Machine-learning estimates, not calculations

{"formula": "sapphire (Al2O3)", "case": "I_O-Li_i complex", "xc": "ML-estimated HSE06", "binding energy associated with I_O(-1) + Li_i(-1) → I_O–Li_i(-2) [eV]": 0.92}
{"formula": "baddeleyite (ZrO2)", "case": "Mn-on-Zr substitution with Sc at a site normally held by Zr as its nearest neighbour", "xc": "estimated HSE06", "binding energy (positive if they attract) (Mn_Zr(+2) + Sc_Zr(0) → Mn_Zr–Sc_Zr(+2)) [eV]": 0.27}